Estimates from a network trained on simulations for known or invented materials (not simulated directly).

At the ML-r2SCAN+U level, a neutral vacancy on the O sublattice in CsMn(SeO4)2 (space group C2/m) shows a ΔM_tot per vacancy of 0.00 μ_B.

At the ML-r²SCAN level, a neutral N vacancy in MgGaON (space group Pca21) shows a ΔM_tot per vacancy of 1.00 μ_B.

According to ML-r2SCAN+U, a neutral vacancy on the O sublattice in CaMnSnO4 (space group Pnma) has a ΔM_tot per vacancy of 0.00 μ_B.

At the ML-r²SCAN level, a neutral O vacancy in Mg2InAsO6 (space group R3) shows a ΔM_tot per vacancy of 0.00 μ_B.

At the ML-r²SCAN level, a neutral vacancy on the O sublattice in FeGa7(AlAs4O16)(AsO4)5 (space group C2) shows a ΔM_tot per vacancy of 0.00 μ_B.

At the ML-r²SCAN level, a neutral O vacancy in Li2TiWO6 (space group Pnn2) shows a ΔM_tot per vacancy of 0.01 μ_B.

At the ML-r²SCAN level, a neutral S vacancy in Nd2GeS (space group P42/mmc) (remark: 4f moments left out) shows a ΔM_tot per vacancy of 0.00 μ_B.

According to ML-r²SCAN, a neutral vacancy on the O sublattice in NaNi9O10 (space group P-1) has a ΔM_tot per vacancy of 0.38 μ_B.

According to ML-r²SCAN, a neutral Zn vacancy in La2Ir6Zn3 (space group R-3c) has a ΔM_tot per vacancy of 0.00 μ_B.

At the ML-r²SCAN level, a neutral vacancy on the Ir sublattice in Nd2Ir (space group Pnma) (remark: 4f moments left out) shows a ΔM_tot per vacancy of 0.00 μ_B.

According to ML-r2SCAN+U, a neutral vacancy on the O sublattice in SFeGeO5 (space group Pnnm) has a ΔM_tot per vacancy of 0.00 μ_B.

According to ML-r2SCAN+rVV10, a neutral vacancy on the La sublattice in La6RhAl2 (space group P-62m) has a ΔM_tot per vacancy of 0.00 μ_B.

According to ML-r²SCAN, a neutral vacancy on the N sublattice in Ti2P7N10 (space group P4/mmm) has a ΔM_tot per vacancy of 0.31 μ_B.

At the ML-r²SCAN level, a neutral vacancy on the Cs sublattice in CsLa3Ni8Ge6As2 (space group P4/mmm) shows a ΔM_tot per vacancy of 0.01 μ_B.

At the ML-r²SCAN level, a neutral vacancy on the O sublattice in Ti2SnPd3O12 (space group P21/c) shows a ΔM_tot per vacancy of 0.00 μ_B.

At the ML-r²SCAN level, a neutral vacancy on the Bi sublattice in Eu5NiZnBi (space group Fmmm) shows a ΔM_tot per vacancy of 1.00 μ_B.